Estimates for ideal, clean interfaces

P42/nmc Nb4O5(201) on I4/mmm WSi2(110)
functional: surrogate r²SCAN+rVV10
work of separation: 2.47 J/m²

F-43m BN(110) on R-3 ZnTiO3(10-14)
functional: surrogate r²SCAN+rVV10
work of separation: 1.98 J/m²

orthorhombic Ag3Sn (100)/monoclinic Ni3Sn4 (100) stack
functional: surrogate r²SCAN+rVV10
work of separation: 2.11 J/m²

film of Hf (0001) on Ga2O3 (11−20) (corundum type)
functional: surrogate r²SCAN+rVV10
remark: this method failed a lab check: a work of adhesion's change between two substrates
work of separation: 4.03 J/m²

cubic GaSb (110)/rhombohedral LiRhO2 (10-14) stack
functional: surrogate r²SCAN+rVV10
work of separation: 0.96 J/m²

D03 LaMg3 (110)/cubic LuRh2 (110) stack
functional: surrogate r²SCAN+rVV10
work of separation: 3.35 J/m²

tetragonal PdHg (111)/cubic ScPt3 (100) stack
functional: surrogate r²SCAN+rVV10
work of separation: 3.11 J/m²

tetragonal Ba3SiO5 (112)/tetragonal Cu2ZnGeS4 (110) stack
functional: surrogate r²SCAN+rVV10
work of separation: 0.89 J/m²